These calculated values have been blurred a little, so none is exact

hexagonal GaN, sulfur in place of one nitrogen atom beside oxygen in place of one nitrogen atom by approximate HSE06 → ε(+2/0) above the valence band maximum 3.39 eV
α-quartz SiO2, P-on-Si substitution as a nearest neighbour of a single C atom replacing O by approximate HSE06 (remark: C_O–P_Si(-1) is lower with its parts further apart) → thermodynamic 0/-1 level above the valence band 5.41 eV
HfZrO4 [Pc], vacant O site next to Si at a site normally held by Hf, an ordered alloy by approximate HSE06 → binding energy associated with Si_Hf(0) + v_O(0) → Si_Hf–v_O(0) 0.8 eV
silicon, single C interstitial with a single Al atom replacing Si as its nearest neighbour by approximate HSE06 (remark: Al_Si–C_i can rearrange into a lower defect) → binding energy of the neutral pair 1.5 eV